Estimated by a model fitted to DFT

Within ML-estimated r²SCAN+rVV10, Ti₂GaN(10-10) (P6₃/mmc) covered by Ti₂GaC(10-10) (P6₃/mmc) is found to have a separation work of 4.4 J/m².
Within ML-estimated r²SCAN+rVV10, Pnma Ir2Si(010) on P63/mmc TiSe(10-10) is found to have a separation work of 2.3 J/m².
AgAlSe₂(101) (I-42d) covered by CuAu(101) (P4/mmm) was studied in ML-estimated r²SCAN+rVV10 (remark: this method failed a lab check: work of separation), where its separation work equals 1.2 J/m².
Fm-3m PaN(111) on 6H SiC(0001)A was studied in ML-estimated r²SCAN+rVV10 (remark: this method failed a lab check: work of separation), where its separation work equals 4.4 J/m².
Within ML-estimated r²SCAN+rVV10, PtTe(0001) (R-3m) covered by NdZn(100) (Pm-3m) is found to have a separation work of 2 J/m².
Sr₄As₂O(001) (I4/mmm) covered by Nd₂O₃(0001) (P-3m1) was studied in ML-estimated r²SCAN+rVV10, where its separation work equals 0.7 J/m².
Within ML-estimated r²SCAN+rVV10, AlO₂H(100) (Pnma) covered by La₂Si₂O₇(001) (P2₁/c) is found to have a separation work of 1 J/m².
Within ML-estimated r²SCAN+rVV10, MgAg(111) (Pm-3m) covered by LaZn(111) (Pm-3m) is found to have a separation work of 2.2 J/m².
Within ML-estimated r²SCAN+rVV10, SrCaGe(001) (Pnma) covered by MoO₂(010) (P2₁/c) (remark: this method failed a lab check: work of separation) is found to have a separation work of 1.5 J/m².
ZrB₂(10-11) (P6/mmm) covered by Ta₄AlC₃(0001) (P6₃/mmc) was studied in ML-estimated r²SCAN+rVV10, where its separation work equals 4.3 J/m².
Within ML-estimated r²SCAN+rVV10, MoO₂(010) (P2₁/c) covered by PrH₂(110) (Fm-3m) is found to have a separation work of 2.2 J/m².
Ar(100) (Fm-3m) covered by BaMg₂As₂(10-11) (P-3m1) was studied in ML-estimated r²SCAN+rVV10, where its separation work equals 0.1 J/m².